| Compound | Symmetry | Method | Remark | Result |
|---|---|---|---|---|
| SrTi0.5Hf0.5O3/CaSnO3 heterojunction, coherently strained to (001)-oriented LaScO3 | - | an ML model of a dielectric-dependent hybrid with spin–orbit coupling | this method failed a lab check | ΔEc (CaSnO3 relative to SrHf0.5Ti0.5O3) -0.63 eV |
| HgZn7Se8 | No. 15 | ML-r2SCAN | - | average linear thermal expansivity at room temperature 7.9 ppm/°C |